Surrogate-model predictions

[ML-HSE06 hybrid DFT] beta-gallium oxide (space group C2/m), indium–tungsten complex (In_Ga–W_Ga): pairing energy ((In_Ga–W_Ga)× from In_Ga× + W_Ga×, positive means attraction) = -0.01 eV
[ML-predicted HSE06 hybrid DFT] o-hafnium oxide (space group Pca2₁), nitrogen–vacancy complex (N_O–v_Hf): pairing energy (neutral defects, positive means attraction) = 4.45 eV
[estimated HSE06 hybrid DFT] monoclinic zirconia (space group P2₁/c), zinc–vacancy complex (Zn_Zr–v_Zr): pairing energy (neutral defects, positive means attraction) = 1.23 eV
[ML-r2SCAN meta-GGA] θ-alumina, interstitial iron (Feᵢ) diffusion, charge state 0: migration barrier = 0.15 eV
[ML-predicted HSE06 hybrid DFT] wurtzite GaN (space group P63mc), Ag on Ga's site next to Ge on Ga's site: pairing energy ((Ag_Ga–Ge_Ga)× from Ag_Ga′ + Ge_Ga•, positive means attraction) = 0.63 eV
[ML-estimated HSE06 hybrid DFT] wurtzite AlN (space group P63mc), Mn on Al's site next to Si on Al's site: pairing energy ((Mn_Al–Si_Al)• from Mn_Al× + Si_Al•, positive means attraction) = 0.13 eV
[estimated HSE06 hybrid DFT] diamond-cubic germanium, antimony–manganese complex (Sb_Ge–Mnᵢ) (remark: shallow levels aren't counted): double donor level (+/2+) above E_v = 0.36 eV
[ML-predicted HSE06 hybrid DFT] 3C-silicon carbide, interstitial nickel (Niᵢ) diffusion, charge state +2: migration barrier = 2.81 eV
[ML-predicted HSE06 hybrid DFT] InGaZnO₄ (IGZO) (space group P2/m), beryllium–vacancy complex (Be_In–v_Ga), an ordered alloy (remark: shallow levels aren't counted): transition level (4−/3−) above E_v = 2.27 eV
[ML-estimated HSE06 hybrid DFT] HfZrO₄ (HZO) (space group Pc), arsenic–silicon complex (As_Zr–Si_O), an ordered alloy (remark: shallow levels aren't counted): transition level (5+/7+) above E_v = 1.6 eV
[estimated HSE06 hybrid DFT] bixbyite indium oxide, phosphorus–silicon complex (P_In–Si_In): pairing energy (Fermi energy at mid-gap, positive means attraction) = 0.5 eV
[ML-HSE06 hybrid DFT] tetragonal germanium dioxide, chromium–hydrogen complex (Crᵢ–Hᵢ): pairing energy (Fermi energy at the conduction band edge, positive means attraction) = 0.81 eV